Estimates for ideal, clean interfaces

Calculations on I4/mmm TiGa3(001) on Cmc21 SrBi2Ta2O9(100) with ML-estimated r²SCAN+rVV10 (remark: this method failed a lab check: work of separation) yield a work per unit area to separate the interface into two free surfaces of 2.7 J/m^2.
Calculations on fcc Pb(110)/tetragonal Ti2N(110) with ML-estimated r²SCAN+rVV10 yield a work per unit area to separate the interface into two free surfaces of 2.6 J/m^2.
Calculations on orthorhombic LaRh(111)/tetragonal CuInSe2(110) with ML-estimated r²SCAN+rVV10 (remark: this method failed a lab check: work of separation) yield a work per unit area to separate the interface into two free surfaces of 1.8 J/m^2.
Calculations on L12 Ni3Si(111)/rhombohedral CaCO3(0001) with ML-estimated r²SCAN+rVV10 (remark: this method failed a lab check: work of separation) yield a work per unit area to separate the interface into two free surfaces of 0.8 J/m^2.
Calculations on cubic YPd3(111)/cubic AcH2(110) with ML-estimated r²SCAN+rVV10 yield a work per unit area to separate the interface into two free surfaces of 1.8 J/m^2.
Calculations on cubic C(111)/half-Heusler YPtSb(110) with ML-estimated r²SCAN+rVV10 yield a work per unit area to separate the interface into two free surfaces of 3.3 J/m^2.
Calculations on hexagonal NbSe2(0001)/tetragonal MoO2(001) with ML-estimated r²SCAN+rVV10 yield a work per unit area to separate the interface into two free surfaces of 1.1 J/m^2.
With ML-estimated r²SCAN+rVV10, we obtain for cubic ScSb(100)/monoclinic Ni3Sn4(100) a work per unit area to separate the interface into two free surfaces of 1.9 J/m^2.